Estimates, from a fitted model

Columns: ML-estimated highest optical mode frequency [cm⁻¹]; ML-estimated mean atomic volume [Å³]; ML-estimated room-temperature thermal conductivity [W/(m K)]; ML-estimated melting point [kelvin]
SrSn(GeO3)3 | 920, 14.20, 2.6, 1700
RbSSnN | 727, 23.6, 2.9, 1073
NdGePd | 210, 20.8, 6.5, 1648
Sn₃MnS₅ | 320, 22.6, 1.1, 1015
SrTe₆ | 155, 34.7, 4.0, 778
Nb₂Pd₃Se₈ | 319, 22.5, 2.4, 1105
Mn₃Pd₀.₄Pt₀.₆ | 261, 14.18, 13, 1578
PdSO₂ | 903, 15.22, 8, 837